# Machine-learning estimates (not simulated directly)

| compound | space group | theory | result |
|---|---|---|---|
| Dy7GdGe8Li8 | P-62m | ML-r2SCAN | unscreened plasma frequency 0.83 eV |
| Y3PtCu3 | C2/m | ML-r2SCAN | unscreened plasma frequency 3.00 eV |
| AlB2Ni2 | I4/mmm | ML-r2SCAN | unscreened plasma frequency 5.11 eV |
| Ba6Hf10Ge3N18 | P42/mbc | ML-r2SCAN | unscreened plasma frequency 2.61 eV |
| Ti2Ga3Al4 | C2/m | ML-r2SCAN | unscreened plasma frequency 3.52 eV |
| Al2Pd9Zn | P4/mmm | ML-r2SCAN | unscreened plasma frequency 4.90 eV |
| In4MgMoSc2 | Cmmm | ML-r2SCAN | unscreened plasma frequency 3.03 eV |
| AgBa3In2Sr3 | P-62m | ML-r2SCAN | unscreened plasma frequency 1.83 eV |
| AuHg3 | Pm-3m | ML-r²SCAN, from the Fermi surface | average plasma frequency 7.86 eV |
| F4ScV | Immm | ML-r2SCAN | unscreened plasma frequency 1.29 eV |
| P3Rh4TiY2 | P-4m2 | ML-r2SCAN | unscreened plasma frequency 2.28 eV |
| GeLu6P3Se2 | C2/m | ML-r2SCAN | unscreened plasma frequency 3.90 eV |
| Cr2Sn | Pnnm | ML-r2SCAN | unscreened plasma frequency 2.29 eV |
| BiMg2Pd9 | P4/mmm | ML-r2SCAN | unscreened plasma frequency 3.62 eV |
| La8InGa2Ir | P63mc | ML-r2SCAN | unscreened plasma frequency 1.29 eV |
| Nb2CuHf3 | P63/mmc | ML-r2SCAN | unscreened plasma frequency 3.10 eV |
| As2C2TaV2 | P-3m1 | ML-r2SCAN | unscreened plasma frequency 3.59 eV |
| La6IrTe5 | C2/m | ML-r²SCAN+rVV10 | unscreened plasma frequency 1.51 eV |
| AlNTi3 | Cmcm | ML-r²SCAN+rVV10, from the Fermi surface | average plasma frequency 3.71 eV |
| PtZn8 | I4/mmm | ML-r2SCAN | unscreened plasma frequency 7.88 eV |
| Al2HfN3 | P63mc | ML-r2SCAN | unscreened plasma frequency 3.48 eV |
| BiIn3Sn2 | P21/m | ML-r2SCAN | unscreened plasma frequency 6.36 eV |
| Ca3Fe8Pt | R-3m | ML-r2SCAN | unscreened plasma frequency 2.99 eV |
| CuPt3Zn2 | P-3m1 | ML-r2SCAN | unscreened plasma frequency 6.63 eV |
| Zr30Al2Zn5In3 | Pm | ML-r2SCAN | unscreened plasma frequency 1.95 eV |
| KHo3PdSe2 | Cm | ML-r²SCAN, from the Fermi surface | average plasma frequency 2.16 eV |
| Au3Fe4Ga2 | C2/m | ML-r2SCAN | unscreened plasma frequency 5.11 eV |
| F6K2NaZn | Fm-3m | ML-r2SCAN | unscreened plasma frequency 1.08 eV |
| Bi2Ga2Mn3Nb8O30Sr14 | Pmm2 | ML-r2SCAN | unscreened plasma frequency 1.86 eV |
| Ba4O4Sr | I4mm | ML-r2SCAN | unscreened plasma frequency 1.89 eV |
| BaSrIn2 | Pmm2 | ML-r2SCAN | unscreened plasma frequency 3.01 eV |
| Cu9Rh3Sr | C2/m | ML-r2SCAN | unscreened plasma frequency 3.76 eV |